Values estimated by a neural network (not calculations)

When amorphous Si0.88La0.12OxNy (N/(N+O) = 0.07) is calculated with ML-DFT-HSE06 (remark: a learned potential made the glass), the predicted electronic gap counting tail states is 5.1 eV.